Neural-network predictions for materials that may not exist

SrNi2Zn2 (I4/mmm) | ML-r2SCAN meta-GGA | magnetisation μ0M: 0.019 T
Ba₁₄BeZn₇Te₈S₃₅ (Cmc2₁, no. 36) | ML-r2SCAN+rVV10 and r2SCAN | αe: 2.30